FeCoSb2Cl2F9 (space group P-1, triclinic) by ML-r²SCAN+U -> energy difference from the first conduction band to the next with the same spin 0.1 eV
NaCr(HPO4)2 (space group C2/c, monoclinic) by ML-r²SCAN+U -> energy difference from the first conduction band to the next with the same spin 0.0 eV
Mn2AlVO2F12 (space group Pmc21) by ML-r²SCAN+U -> energy difference from the first conduction band to the next with the same spin 0.0 eV
Tl3MnF6 (space group R-3m, rhombohedral) by ML-DFT-r2SCAN -> energy difference from the first conduction band to the next with the same spin 1.0 eV
CrFeO4 (space group P1, triclinic) by ML-r²SCAN+U -> energy difference from the first conduction band to the next with the same spin 0.1 eV
PuFeO3Cl (space group C2/m, monoclinic) by ML-DFT-r2SCAN -> energy difference from the first conduction band to the next with the same spin 0.0 eV
ZnV2TeO8 (space group P21/c, monoclinic) by ML-r²SCAN+U -> energy difference from the first conduction band to the next with the same spin 0.0 eV
Sr4Mn2Ni3As2O16 (space group Cc, monoclinic) by ML-r²SCAN+U -> energy difference from the first conduction band to the next with the same spin 0.0 eV
CuC10P2H6Br6 (space group P-1, triclinic) by ML-r²SCAN+rVV10 -> energy difference from the first conduction band to the next with the same spin 1.3 eV
Rb2RuF6 (space group I4/mmm, tetragonal) by ML-DFT-r2SCAN -> energy difference from the first conduction band to the next with the same spin 0.0 eV
Sr2NiTiO6 (space group Fm-3m, cubic) by ML-r²SCAN+U -> energy difference from the first conduction band to the next with the same spin 0.0 eV
Sr2CoWO6 (strontium cobalt tungstate) (space group C2/m, monoclinic) by ML-r²SCAN+U -> energy difference from the first conduction band to the next with the same spin 0.2 eV
SrMgCrF7 (space group P21/c, monoclinic) by ML-r²SCAN+U -> energy difference from the first conduction band to the next with the same spin 0.0 eV
NaBaVF6 (space group P3m1) by ML-r²SCAN+U -> energy difference from the first conduction band to the next with the same spin 1.8 eV
BaCoF5 (space group C2/c, monoclinic) by ML-r²SCAN+U -> energy difference from the first conduction band to the next with the same spin 0.0 eV
K4CdPu3O12 (space group Im-3m, cubic) by ML-DFT-r2SCAN -> energy difference from the first conduction band to the next with the same spin 0.1 eV
Ni2InGeO6 (space group P1) by ML-r²SCAN+U -> energy difference from the first conduction band to the next with the same spin 1.8 eV
Mo4H3ICl12 (space group P-1, triclinic) by ML-r²SCAN+U+rVV10 -> energy difference from the first conduction band to the next with the same spin 0.0 eV
MnTiAs2O8 (space group Cmmm, orthorhombic) by ML-r²SCAN+U -> energy difference from the first conduction band to the next with the same spin 0.7 eV
Cs3Sr2NpSe6 (space group C2/m) by ML-r²SCAN+rVV10 -> energy difference from the first conduction band to the next with the same spin 0.0 eV
K3CeY2O6 (space group C2/m, monoclinic) by ML-r²SCAN+rVV10 -> energy difference from the first conduction band to the next with the same spin 0.1 eV
Li2NiGaF7 (space group Imma, orthorhombic) by ML-r²SCAN+U -> energy difference from the first conduction band to the next with the same spin 0.1 eV
KLiUCl6 (space group P-31c, trigonal) by ML-r²SCAN+rVV10 -> energy difference from the first conduction band to the next with the same spin 0.0 eV
PaGeRuO6 (space group P42nm, tetragonal) by ML-r²SCAN+U -> energy difference from the first conduction band to the next with the same spin 0.0 eV
Na3Co3Ti2F12 (space group P-1, triclinic) by ML-r²SCAN+U -> energy difference from the first conduction band to the next with the same spin 0.0 eV
Ra2PdPuO6 (space group Fm-3m, cubic) by ML-DFT-r2SCAN -> energy difference from the first conduction band to the next with the same spin 0.1 eV
MgPa2NbVO8 (space group P1) by ML-r²SCAN+U -> energy difference from the first conduction band to the next with the same spin 0.0 eV
MgCuFeF7 (space group C2, monoclinic) by ML-r²SCAN+U -> energy difference from the first conduction band to the next with the same spin 0.1 eV
VI2Br (space group Amm2, orthorhombic) by ML-r²SCAN+U+rVV10 -> energy difference from the first conduction band to the next with the same spin 0.0 eV
MnTlGeBr3Cl3 (space group P-1, triclinic) by ML-r²SCAN+U+rVV10 -> energy difference from the first conduction band to the next with the same spin 0.6 eV
CuHAsO4 (space group R-3, rhombohedral) by ML-DFT-r2SCAN -> energy difference from the first conduction band to the next with the same spin 0.0 eV
CoIrF6 (space group P-1, triclinic) by ML-DFT-r2SCAN -> energy difference from the first conduction band to the next with the same spin 1.3 eV